Estimates, from a fitted model

Columns: ML-estimated Vickers hardness [HV]; ML-estimated rigidity [gigapascals]; ML-estimated Young's modulus [GPa]
intermetallic HfIn3, 169, 50, 124
intermetallic Co2Cr0.38Ti0.62Al, 910, 100, 246
Y0.1Zr0.9O1.926, 1401, 80, 215
PdCr15AsS19, 508, 39, 97
Re2NiPd5B (rhenium nickel palladium boride), 606, 90, 234
intermetallic Pt0.36Rh0.64, 101, 130, 319
Dy2Pt3Si5, 775, 71, 185
Gd5Al12Fe4Si6In5, 491, 54, 133
PtAsLi, 372, 24, 65
WN0.9306O0.0094, 2044, 170, 438
NbB1.99Cl0.01, 2495, 220, 531
intermetallic Sn4Cu5, 450, 36, 100
SmSi2Ir, 734, 59, 156
InIr2B2, 970, 90, 223
SrLi2Ge (strontium lithium germanide) [Pmmn], 235, 23, 53
Er0.99Ho0.01Si1.67, 599, 60, 148
intermetallic TaGa2, 548, 75, 192
Zr0.82Hf0.18B2 (zirconium hafnium boride), 2044, 240, 517
Hf0.06Zr0.94C (hafnium zirconium carbide), 2567, 170, 400
Ti0.7954Hf0.0246Ta0.1Al1.08, 469, 76, 189
CuNiPPtAu, 300, 46, 126
Nb4Ge6N6O13, 1038, 52, 134
YCrSi4 (yttrium chromium silicide) [Pbam], 919, 90, 214